Estimated by a model fitted to DFT

Calculations on hexagonal Mg(10-10) covered by bcc Cr(110) with ML-r²SCAN+rVV10 yield a work of separation of 2.44 J/m².
Calculations on Fm-3m Fe3Al(110) on Fd-3m MgRh2O4(110) with ML-r²SCAN+rVV10 (remark: this method failed a lab check: work of separation) yield a work of separation of 3.57 J/m².
With ML-r²SCAN+rVV10, we obtain for antifluorite K2S(110) covered by cubic Ir(100) (remark: this method failed a lab check: work of separation) a work of separation of 1.35 J/m².
Calculations on monoclinic Pt6Si5(001) covered by perovskite Ti3AlC(111) with ML-r²SCAN+rVV10 yield a work of separation of 4.35 J/m².
With ML-r²SCAN+rVV10, we obtain for tetragonal Bi2O2Te(103) covered by cubic HfN(100) (remark: this method failed a lab check: work of separation) a work of separation of 1.98 J/m².
Calculations on tetragonal MnO2(100) covered by antiperovskite Na3OCl(100) with ML-r²SCAN+rVV10 yield a work of separation of 1.45 J/m².
With ML-r²SCAN+rVV10, we obtain for Ibam V6Si5(010) on P6/mmm HfB2(10-11) a work of separation of 3.86 J/m².
Calculations on CuPd(110) on Ni2Si(100) (Co2Si structure) with ML-r²SCAN+rVV10 (remark: this method has passed no lab check, and failed one on pairs that react) yield a work of separation of 3.56 J/m².
With ML-r²SCAN+rVV10, we obtain for tetragonal La2O2Te(102) covered by tetragonal Ni2B(101) (remark: this method failed a lab check: work of separation) a work of separation of 1.25 J/m².
With ML-r²SCAN+rVV10, we obtain for chalcopyrite CuAlTe2(110) covered by tetragonal W5Si3(110) (remark: this method failed a lab check: work of separation) a work of separation of 2.14 J/m².
With ML-r²SCAN+rVV10, we obtain for cubic ZrC(100) covered by cubic SrHg(100) a work of separation of 1.41 J/m².
Calculations on tetragonal ZrS(001) covered by delafossite PtCoO2(0001) with ML-r²SCAN+rVV10 yield a work of separation of 3.35 J/m².
Calculations on hexagonal ZnO(0001)A covered by cubic CdF2(111) with ML-r²SCAN+rVV10 yield a work of separation of 1.48 J/m².
With ML-r²SCAN+rVV10, we obtain for Pnma CaZrO3(010) on P-3m1 SrMg2Bi2(0001) a work of separation of 1.26 J/m².
Calculations on γ-Bi2MoO6(120) covered by cubic TaIr3(110) with ML-r²SCAN+rVV10 (remark: this method failed a lab check: work of separation) yield a work of separation of 1.96 J/m².
Calculations on Fm-3m Pt(110) on Fm-3m PbTe(110) with ML-r²SCAN+rVV10 (remark: this method failed a lab check: work of separation) yield a work of separation of 2.2 J/m².
Calculations on I4/mmm La2BiO2(101) on Ama2 Sr2SnS4(100) with ML-r²SCAN+rVV10 (remark: this method failed a lab check: work of separation) yield a work of separation of 0.88 J/m².
Calculations on defect chalcopyrite ZnAl2Se4(001) covered by tetragonal TiAl(110) with ML-r²SCAN+rVV10 (remark: this method failed a lab check: work of separation) yield a work of separation of 1.58 J/m².
With ML-r²SCAN+rVV10, we obtain for hexagonal Re(0001) covered by orthorhombic Pd3S(110) a work of separation of 3.48 J/m².
Calculations on R-3m Ba2NF(10-14) on Fm-3m PbF2(110) with ML-r²SCAN+rVV10 yield a work of separation of 1.02 J/m².
With ML-r²SCAN+rVV10, we obtain for Pm-3m VRh3(100) on Pm-3m ZrRu(100) a work of separation of 4.81 J/m².
Calculations on cubic AuZn(100) covered by tetragonal Ti4O5(001) with ML-r²SCAN+rVV10 yield a work of separation of 1.81 J/m².
Calculations on orthorhombic Y4C5(110) covered by TiSi2(001) [Cmcm] with ML-r²SCAN+rVV10 yield a work of separation of 2.29 J/m².
With ML-r²SCAN+rVV10, we obtain for orthorhombic antiperovskite Sr3SiO(100) covered by monoclinic TaSb2(001) (remark: this method failed a lab check: work of separation) a work of separation of 1.59 J/m².
With ML-r²SCAN+rVV10, we obtain for tetragonal Ta2Si(112) covered by trigonal Ti2O(10-10) a work of separation of 5.28 J/m².
With ML-r²SCAN+rVV10, we obtain for orthorhombic K2PtS2(011) covered by hexagonal PtSn(10-11) (remark: this method failed a lab check: work of separation) a work of separation of 0.86 J/m².
Calculations on orthorhombic PdGe(101) covered by bcc Nb(110) with ML-r²SCAN+rVV10 yield a work of separation of 3.59 J/m².
With ML-r²SCAN+rVV10, we obtain for monoclinic ZrS3(001) covered by hexagonal Ni3N(11-21) (remark: this method failed a lab check: work of separation) a work of separation of 1.31 J/m².
Calculations on P63/mmc Hf2S(0001) on Fm-3m PbSe(111) with ML-r²SCAN+rVV10 (remark: this method failed a lab check: work of separation) yield a work of separation of 2.96 J/m².
With ML-r²SCAN+rVV10, we obtain for fcc Pt(111) covered by cubic Nb3Sn(110) a work of separation of 6.06 J/m².
With ML-r²SCAN+rVV10, we obtain for cubic TiC(100) covered by L12 ScRh3(110) a work of separation of 3.26 J/m².
With ML-r²SCAN+rVV10, we obtain for kesterite Cu2ZnSnS4(100) covered by tetragonal TiAl3(001) (remark: this method failed a lab check: work of separation) a work of separation of 2.26 J/m².